# Output of a DFT surrogate for known or invented materials (not calculations)

Task: estimate the ML-r2SCAN result for the (40-1) surface of La12Bi3SbO28 [C2/m].
Answer: surface energy σ 0.82 J/m2

Task: estimate the ML-r2SCAN result for a Tl2Mn3O6(001) slab [Pm].
Answer: surface energy σ 0.23 J/m2

Task: estimate the ML-r2SCAN result for a Tc4FeGe3(102) slab [I-42m].
Answer: surface energy σ 1.73 J/m2

Task: estimate the ML-r2SCAN result for a CaZn3Au2(012) slab [Pmc21].
Answer: surface energy σ 0.93 J/m2

Q: What does ML-r2SCAN give for a FeCo3Al2(10-10) slab [P-3m1]?
A: The surface energy σ is 2.75 J/m2.

Q: What does ML-r2SCAN give for a PdAl2(112) slab [P4/mmm]?
A: The surface energy σ is 1.30 J/m2.

Task: estimate the ML-PBEsol result for the (010) surface of Au3InGaSb [P21/m].
Answer: surface energy σ 0.64 J/m2

Task: estimate the ML-r2SCAN result for a Sr3Sn2Te6(10-14) slab [R-3c].
Answer: surface energy σ 0.28 J/m2

Task: estimate the ML-r2SCAN result for a La5YVRe4Ge7(111) slab [Cmmm].
Answer: surface energy σ 1.31 J/m2

Task: estimate the ML-r2SCAN result for a Na2SrO2(10-12) slab [P-3m1].
Answer: surface energy σ 0.59 J/m2

Task: estimate the ML-r2SCAN result for an ordered Y3In1.5Al0.5(001) slab [P21/m].
Answer: surface energy σ 1.10 J/m2

Task: estimate the ML-r2SCAN+rVV10 result for a Fr2ThBr6(111) slab [Fm-3m].
Answer: surface energy σ 0.15 J/m2

Task: estimate the ML-r2SCAN result for an YV31C31H(001) slab [C2/m].
Answer: surface energy σ 1.43 J/m2

Q: What does ML-r2SCAN give for the (107) surface of Ta4Mo5 [I4/mmm]?
A: The surface energy σ is 3.08 J/m2.

Q: What does ML-r2SCAN give for a Ca3Zn2Ge2N6(11-1) slab [C2/c]?
A: The surface energy σ is 1.20 J/m2.

Q: What does ML-r2SCAN give for an AgPd12Bi3(411) slab [Im-3m]?
A: The surface energy σ is 1.23 J/m2.

Task: estimate the ML-r2SCAN+rVV10 result for the (11-22) face of HfS (hafnium monosulfide) [P-6m2].
Answer: surface energy σ 2.07 J/m2

Task: estimate the ML-r2SCAN result for the (120) surface of Ra8Cd7SbO16 [C2/m].
Answer: surface energy σ 0.49 J/m2

Task: estimate the ML-r2SCAN result for a Ca5Ti2N6(11-1) slab [C2/m].
Answer: surface energy σ 1.12 J/m2

Task: estimate the ML-r2SCAN+rVV10 result for a Pd3Rh4Bi(321) slab [Im-3m].
Answer: surface energy σ 1.84 J/m2

Task: estimate the ML-r2SCAN+U result for the (100) face of Fe2TiO4 (iron orthotitanate) [C2/m].
Answer: surface energy σ 0.71 J/m2

Q: What does ML-r2SCAN give for a La2Pd2Ga(31-1) slab [C2/c]?
A: The surface energy σ is 0.96 J/m2.

Q: What does ML-r2SCAN give for the (10-11) surface of Cd4SeS3 [R3m]?
A: The surface energy σ is 0.52 J/m2.

Q: What does ML-r2SCAN give for a (As4S6)(S8)3(-112) slab [P1]?
A: The surface energy σ is 0.06 J/m2.